# Neural-network predictions for materials that may not exist

1. P63mc ZnO(11-20) on Fm-3m MgS(100): ML-r2SCAN+rVV10 with HSE06 band edges valence band offset (film relative to the substrate) -0.93 eV
2. GeSe(100)/SnWO4(110) interface: ML-r2SCAN+rVV10 with HSE06 band edges valence band offset (film relative to the substrate) 1.36 eV
3. Ca2Sn(101)/K2S3(010) interface: ML-r2SCAN+rVV10 with HSE06 band edges valence band offset (film relative to the substrate) 1.93 eV
4. Bi2MoO6(100)/KErTe2(10-11) interface: ML-r2SCAN+rVV10 with HSE06 band edges (remark: 4f levels left out) valence band offset (film relative to the substrate) -2.78 eV
5. ZnSiAs2(110)/rhombohedral GeTe(11-20) interface: ML-r2SCAN+rVV10 with HSE06 band edges valence band offset (film relative to the substrate) -0.46 eV
6. SrGd2O4(001)/BeTe(110) interface: ML-r2SCAN+rVV10 with HSE06 band edges (remark: 4f levels left out) valence band offset (film relative to the substrate) -2.40 eV
7. Li3P(10-10)/AlTaO4(010) interface: ML-r2SCAN+rVV10 with HSE06 band edges valence band offset (film relative to the substrate) 3.38 eV
8. BiOF(001)/KGa3(112) interface: ML-r2SCAN+rVV10 with HSE06 band edges valence band offset (film relative to the substrate) -4.03 eV
9. HgCdTe2(001) [zincblende (100)]/Ag2MgSnS4(001) [I-4] interface: ML-r2SCAN+rVV10 with HSE06 band edges valence band offset (film relative to the substrate) 0.81 eV
10. trigonal SiO2(01-11)/LaVO4(010) interface, lattice match 2: ML-r2SCAN+rVV10 with HSE06 band edges valence band offset (film relative to the substrate) -0.43 eV
11. CsF(100)/BaS(100) interface: ML-r2SCAN+rVV10 with HSE06 band edges valence band offset (film relative to the substrate) -3.61 eV
12. SrTa2O6(001)/RuTe2(110) interface: ML-r2SCAN+rVV10 with HSE06 band edges valence band offset (film relative to the substrate) -2.74 eV
13. Gd3NbO7(010)/CaS(100) interface: ML-r2SCAN+rVV10 with HSE06 band edges (remark: 4f levels left out) valence band offset (film relative to the substrate) -0.59 eV
14. CoF2(110)/KAs(001) interface: ML-r2SCAN+rVV10 with HSE06 band edges valence band offset (film relative to the substrate) -2.95 eV
15. Ag2BaS2(0001)/CdTe(100) interface, lattice match 2: ML-r2SCAN+rVV10 with HSE06 band edges valence band offset (film relative to the substrate) -0.51 eV
16. R-3m Sb2Te2Se(0001) on Fm-3m GeTe(110), fit 2: ML-r2SCAN+rVV10 with HSE06 band edges valence band offset (film relative to the substrate) -0.27 eV